AgInSe₂ (AISe) (I-42d, tetragonal), silver vacancy hopping, ion charge: 1, path: the easiest
functional: ML-r2SCAN+rVV10 on a learned potential's paths
migration barrier: 0.5 eV

ScVO4 (I41/a), Sc migration by the vacancy mechanism, charge: 3, path: the easiest
functional: ML-r2SCAN on a learned potential's paths
migration barrier: 2.6 eV